Estimated by a model fitted to DFT

Q: What does surrogate HSE06 give for Al on Si's site next to interstitial Mn in 3C-SiC (space group F-43m)?
A: The binding energy Eb (neutral defects, positive means attraction) is 2.35 eV.

Task: estimate the surrogate HSE06 result for the oxygen-yttrium pair (O_i–Y_Si) in β-silicon nitride (space group P63/m) (remark: shallow levels aren't counted).
Answer: (-1/-2) level relative to the valence band maximum 3.33 eV

Q: What does estimated HSE06 give for the manganese-lithium pair (Mn_Hf–Li_Hf) in ferroelectric orthorhombic hafnium oxide (remark: shallow levels aren't counted)?
A: The (-3/-4) level's depth below the conduction band minimum is 3.36 eV.

Task: estimate the ML-HSE06 result for Sn on Zn's site next to Sr on Zn's site in wurtzite ZnO (space group P63mc) (remark: shallow levels aren't counted).
Answer: (+2/+1) level relative to the valence band maximum 2.4 eV